Machine-learning estimates, not calculations

Task: estimate the ML-predicted r²SCAN+rVV10 result for a Nb₅Ge₃(101)/NdZn(110) junction.
Answer: W_sep 2.79 J m-2

Task: estimate the ML-predicted r²SCAN+rVV10 result for a ZrTe(101̄0)/BaSnO₃(100) junction (remark: this method failed a lab check: work of separation).
Answer: W_sep 0.48 J m-2